Values estimated by a neural network for real and hypothetical materials

| compound | space group | system | theory | remark | result |
|---|---|---|---|---|---|
| AgScO$_2$S$_6$ | #61 | phosphorus replacing sulfur, in the growth that favours it most | ML-r2SCAN+rVV10 with HSE06 band edges | further charges may be stable | formation energy with Fermi level in mid gap 3.15 eV |
| AgBO$_2$ | #9 | iodine replacing oxygen | an ML model of the study of a defect (r2SCAN, against HSE06's band edges, with one trapped carrier's self-interaction removed) | further charges may be stable | defect's formation energy in mid-gap, under the growth that favours it 4.27 eV |
| BiRhS | P213 | Rh vacancy, in the growth that favours it most | ML-r2SCAN with HSE06 band edges | further charges may be stable | formation energy with Fermi level in mid gap 2.00 eV |
| CuBa$_2$InSe$_4$ | #8 | hydrogen in an interstitial position | an ML model of the study of a defect (r2SCAN+rVV10, against HSE06's band edges) | further charges may be stable | defect's formation energy in mid-gap, under the growth that favours it 1.21 eV |
| MgCd$_2$Te$_3$ | #9 | hydrogen in an interstitial position | an ML model of the study of a defect (r2SCAN+rVV10, against HSE06's band edges) | further charges may be stable | defect's formation energy in mid-gap, under the growth that favours it 2.04 eV |
| Li$_7$Ga$_7$HgTe$_7$S$_8$ | #15 | antimony replacing tellurium, in the growth that favours it most | ML-r2SCAN+rVV10 with HSE06 band edges | further charges may be stable | formation energy with Fermi level in mid gap 1.09 eV |
| DyAsS$_4$ | #142 | interstitial dysprosium, in the growth that favours it most | ML-r2SCAN with HSE06 band edges | further charges may be stable | formation energy with Fermi level in mid gap 2.73 eV |
| K2CuAs | Cmcm | Mg on Cu's site | an ML model of the study of a defect (r2SCAN, against HSE06's band edges) | further charges may be stable | defect's formation energy in mid-gap, under the growth that favours it 1.26 eV |
| Ba$_2$Ga$_6$O$_{11}$ | #58 | interstitial oxygen, in the growth that favours it most | ML-r2SCAN with HSE06 band edges | further charges may be stable | formation energy with Fermi level in mid gap 2.18 eV |
| Bi$_3$InSn$_2$Se$_8$ | #12 | bismuth vacancy, in the growth that favours it most | ML-r2SCAN+rVV10 with HSE06 band edges | further charges may be stable | formation energy with Fermi level in mid gap 1.15 eV |
| Na14Cd2O9 | P-3 | Nd on Cd's site, in the growth that favours it most | ML-r2SCAN with HSE06 band edges | further charges may be stable | formation energy with Fermi level in mid gap -0.17 eV |
| InAs | #216 | oxygen replacing arsenic, in the growth that favours it most | ML-r2SCAN+rVV10 with HSE06 band edges | further charges may be stable | formation energy with Fermi level in mid gap 1.43 eV |
| Sr$_2$NiWO$_6$ | #87 | antisite tungsten on the nickel sublattice, in the growth that favours it most | ML-r2SCAN with HSE06 band edges | further charges may be stable | formation energy with Fermi level in mid gap -0.53 eV |
| Ca7NbSi4O17F | Pc | F vacancy, in the growth that favours it most | ML-r2SCAN with HSE06 band edges | further charges may be stable | formation energy with Fermi level in mid gap -0.09 eV |
| Be2Si3Ge2As3P4 | Ima2 | Si on Ge's site, in the growth that favours it most | ML-r2SCAN with HSE06 band edges | further charges may be stable | formation energy with Fermi level in mid gap -0.03 eV |
| SrGeTeO$_6$ | #149 | aluminum replacing germanium, in the growth that favours it most | ML-r2SCAN with HSE06 band edges | further charges may be stable | formation energy with Fermi level in mid gap 0.50 eV |
| CaO2 | Cmce | O vacancy, in the growth that favours it most | ML-r2SCAN with HSE06 band edges | further charges may be stable | formation energy with Fermi level in mid gap 0.36 eV |
| Ca2Sn | Pnma | Ni on Sn's site, in the growth that favours it most | ML-r2SCAN with HSE06 band edges | further charges may be stable | formation energy with Fermi level in mid gap 1.18 eV |
| Te | P3121 | interstitial Pd | an ML model of the study of a defect (r2SCAN+rVV10, against HSE06's band edges) | further charges may be stable | defect's formation energy in mid-gap, under the growth that favours it 1.22 eV |
| Sr$_3$SbN | #194 | promethium replacing strontium, in the growth that favours it most | ML-r2SCAN+rVV10 with HSE06 band edges | further charges may be stable | formation energy with Fermi level in mid gap 0.06 eV |
| Y$_3$Au$_3$Sb$_4$ | #220 | interstitial antimony, in the growth that favours it most | ML-r2SCAN with HSE06 band edges | further charges may be stable | formation energy with Fermi level in mid gap 2.86 eV |
| WSeS | #186 | tungsten vacancy, in the growth that favours it most | ML-r2SCAN+rVV10 with HSE06 band edges | further charges may be stable | formation energy with Fermi level in mid gap 3.88 eV |
| Ga2NAs | P4122 | interstitial N, in the growth that favours it most | ML-r2SCAN+rVV10 with HSE06 band edges | further charges may be stable | formation energy with Fermi level in mid gap 3.10 eV |
| TlGaO$_2$ | #155 | thallium vacancy, in the growth that favours it most | ML-r2SCAN with HSE06 band edges | further charges may be stable | formation energy with Fermi level in mid gap 0.51 eV |
| MgCdGe2As4 | I-4 | interstitial H | an ML model of the study of a defect (r2SCAN+rVV10, against HSE06's band edges) | further charges may be stable | defect's formation energy in mid-gap, under the growth that favours it 1.49 eV |
| Cu$_2$CdSnSe$_2$S$_2$ | #42 | hydrogen in an interstitial position, in the growth that favours it most | ML-r2SCAN with HSE06 band edges | further charges may be stable | formation energy with Fermi level in mid gap 1.28 eV |
| Ga$_2$SiS | #122 | vanadium replacing gallium | an ML model of the study of a defect (r2SCAN, against HSE06's band edges) | further charges may be stable | defect's formation energy in mid-gap, under the growth that favours it 2.36 eV |
| Al5As3S3 | Pna21 | Ge on As's site | an ML model of the study of a defect (r2SCAN+rVV10, against HSE06's band edges, with one trapped carrier's self-interaction removed) | further charges may be stable | defect's formation energy in mid-gap, under the growth that favours it 0.83 eV |
| ZnCd$_2$Te$_2$Se | #36 | fluorine replacing tellurium, in the growth that favours it most | ML-r2SCAN+rVV10 with HSE06 band edges | further charges may be stable | formation energy with Fermi level in mid gap 1.30 eV |
| enargite-type Cu$_3$PS$_4$ | - | magnesium replacing copper, in the growth that favours it most | ML-r2SCAN with HSE06 band edges | further charges may be stable | formation energy with Fermi level in mid gap 1.27 eV |
| LuNbO$_4$ | #88 | magnesium replacing lutetium, in the growth that favours it most | ML-r2SCAN with HSE06 band edges | further charges may be stable | formation energy with Fermi level in mid gap 0.52 eV |
| Zn$_2$Cd$_3$Te$_3$S$_2$ | #215 | antisite tellurium on the zinc sublattice, in the growth that favours it most | ML-r2SCAN+rVV10 with HSE06 band edges | further charges may be stable | formation energy with Fermi level in mid gap 1.54 eV |